Surrogate-model predictions

Fm-3m Au(111) on P4/mmm PdHg(101)
functional: ML-r2SCAN+rVV10
interfacial work of separation: 2.3 J/m^2

CaZrO3 (100) [Pnma]/MnSe (100) [Fm-3m] interface
functional: ML-r2SCAN+rVV10
interfacial work of separation: 1.15 J/m^2

Pd3Sn (110) [Pm-3m]/BaSnO3 (100) [Pm-3m] interface
functional: ML-r2SCAN+rVV10
remark: this method failed a lab check: work of separation
interfacial work of separation: 1.81 J/m^2

Ni3S2 (01-12) [R32]/RbCl (110) [Fm-3m] interface
functional: ML-r2SCAN+rVV10
remark: this method failed a lab check: work of separation
interfacial work of separation: 0.69 J/m^2

I-4 Ni3P(110) on P63/mmc Tb(10-10)
functional: ML-r2SCAN+rVV10
interfacial work of separation: 3.38 J/m^2

Im-3m Na(111) on Pm-3n W(100)
functional: ML-r2SCAN+rVV10
interfacial work of separation: 1.61 J/m^2

NbSe2 (0001) [P6_3/mmc]/TaO2 (100) [P4_2/mnm] interface
functional: ML-r2SCAN+rVV10
interfacial work of separation: 0.5 J/m^2

SrSnO3 (001) [Pnma]/CuGaS2 (101) [I-42d] interface
functional: ML-r2SCAN+rVV10
interfacial work of separation: 1.37 J/m^2

Pnma PbCl2(001) on R-3c Ga2O3(0001)
functional: ML-r2SCAN+rVV10
interfacial work of separation: 0.73 J/m^2

Cmcm ZrSi2(001) on Pm-3m HoMg(100)
functional: ML-r2SCAN+rVV10
interfacial work of separation: 2.8 J/m^2

NbIr3 (111) [Pm-3m]/FePt (001) [P4/mmm] interface
functional: ML-r2SCAN+rVV10
interfacial work of separation: 5 J/m^2

Cmc21 Bi2GeO5(100) on Cmc21 K2Se3(010)
functional: ML-r2SCAN+rVV10
interfacial work of separation: 0.77 J/m^2

Sn (100) [I4_1/amd]/ZrMo2 (110) [Fd-3m] interface
functional: ML-r2SCAN+rVV10
interfacial work of separation: 3.3 J/m^2

Pmmn Cu3Sn(100) on P4/mmm MnPt(110)
functional: ML-r2SCAN+rVV10
interfacial work of separation: 2.92 J/m^2

F-43m CdS(100) on P21/c As2Se3(010)
functional: ML-r2SCAN+rVV10
interfacial work of separation: 0.38 J/m^2

NdAlO3 (10-11) [R-3c]/MgF2 (101) [P4_2/mnm] interface
functional: ML-r2SCAN+rVV10
interfacial work of separation: 1.24 J/m^2

V3Si (110) [Pm-3n]/Cu (100) [Fm-3m] interface
functional: ML-r2SCAN+rVV10
interfacial work of separation: 3.85 J/m^2

interface between Ir (001) and Sn-terminated Ti2SnC (0001) (211 MAX structure)
functional: ML-r2SCAN+rVV10
remark: this method has passed no lab check, and failed one on pairs that react
interfacial work of separation: 4.27 J/m^2

LuS (100) [Fm-3m]/AlP (100) [F-43m] interface
functional: ML-r2SCAN+rVV10
remark: this method failed a lab check: work of separation
interfacial work of separation: 1.71 J/m^2

W2C (010) [Pbcn]/InVO4 (010) [Cmcm] interface
functional: ML-r2SCAN+rVV10
remark: this method failed a lab check: work of separation
interfacial work of separation: 2.62 J/m^2

R-3m PtCoO2(11-20) on Fm-3m ErSb(100)
functional: ML-r2SCAN+rVV10
interfacial work of separation: 2.37 J/m^2

P63/mmc V2AlC(0001) on I4/mmm MoSi2(110)
functional: ML-r2SCAN+rVV10
interfacial work of separation: 5.13 J/m^2

TaB2 (10-12) [P6/mmm]/IrGe4 (10-11) [P3_121] interface
functional: ML-r2SCAN+rVV10
interfacial work of separation: 2.65 J/m^2

CaZn2P2 (0001) [P-3m1]/MgO2H2 (0001) [P-3m1] interface
functional: ML-r2SCAN+rVV10
interfacial work of separation: 0.33 J/m^2

MoN (11-20) [P6_3mc]/BaMgF4 (010) [Cmc2_1] interface
functional: ML-r2SCAN+rVV10
remark: this method failed a lab check: work of separation
interfacial work of separation: 0.83 J/m^2

Nb2GaC (0001) [P6_3/mmc]/TlI (010) [Cmcm] interface
functional: ML-r2SCAN+rVV10
remark: this method failed a lab check: work of separation
interfacial work of separation: 1.22 J/m^2

Pm-3m LaCd(111) on I4/mmm In(101)
functional: ML-r2SCAN+rVV10
interfacial work of separation: 1.79 J/m^2

Rh(111) on Ca-ended CaTiO3(010) (orthorhombic perovskite structure)
functional: ML-r2SCAN+rVV10
remark: this method failed a lab check: a work of adhesion's change between two substrates
interfacial work of separation: 1.22 J/m^2

Sr3BiN (110) [Pm-3m]/ZnSnSb2 (110) [I-42d] interface
functional: ML-r2SCAN+rVV10
interfacial work of separation: 0.89 J/m^2

W2C (101) [Pbcn]/Ag3Sn (001) [Pmmn] interface
functional: ML-r2SCAN+rVV10
interfacial work of separation: 2.61 J/m^2

Fm-3m Ag(100) on Pbcn AlTaO4(010)
functional: ML-r2SCAN+rVV10
remark: this method failed a lab check: work of separation
interfacial work of separation: 0.78 J/m^2

Pd (111) [Fm-3m]/Na (100) [Im-3m] interface
functional: ML-r2SCAN+rVV10
interfacial work of separation: 1.89 J/m^2